Cs6ScSb3 (P21/m) by ML-r²SCAN+rVV10 → bulk elastic modulus 15.3 GPa
Ga<sub>6</sub>Ge<sub>13</sub>Sb<sub>22</sub>Se<sub>59</sub> glass (at.%) by ML-r²SCAN with HSE06's shift (remark: a learned potential made the glass; this method failed a lab check) → estimated Tauc band gap 1.39 eV
As2 Ge1 O7 (C2) by ML-r²SCAN+rVV10 → estimated energy band gap 3.27 eV
ordered Mg<sub>0.25</sub>Cd<sub>0.75</sub>Te (Amm2), F<sub>Te</sub> by an ML model of the study of a defect (r²SCAN+rVV10, against HSE06's band edges, with one trapped carrier's self-interaction removed) (remark: further charges may be stable) → defect formation energy (DFE) with E<sub>F</sub> at the center of the band gap, under defect-favoring growth conditions 1.83 eV
SrAl<sub>4</sub>O<sub>7</sub>(001) [C2/c] grown on MgTe(10-10) [P6<sub>3</sub>mc] by ML-r²SCAN+rVV10 with HSE06 band edges → valence-band offset (SrAl<sub>4</sub>O<sub>7</sub> minus MgTe) -2.29 eV
B2 Cs1 Nb6 O21 Pa1 (C2/c), (010) facet by ML-DFT (r2SCAN) → E<sub>surf</sub> 0.75 J/m^2
calcium aluminum platinum oxide CaAl<sub>2</sub>PtO<sub>6</sub> (Cc) by ML-hybrid DFT (HSE06) → optical dielectric constant 4.00
B2 F14 Fe1 Ge1 Sn2 (P-1) by ML-r²SCAN+U → hole effective mass 30.3 m0